Rough figures, taken from calculations and perturbed at random

| Crystal | Symmetry | System | Method | Remark | Complex binding energy (energy cost of separating the pair) for Fermi level at the host's own trapped hole's level [eV] |
|---|---|---|---|---|---|
| HfO$_2$ (hafnium oxide) | Pca2$_1$ | F–O complex ($\mathrm{F_{O}}$–$\mathrm{O_{i}}$) | approximate HSE06 hybrid DFT | the host may rearrange around F_O–O_i(+2); the host may rearrange around O_i(+2) | -1.02 |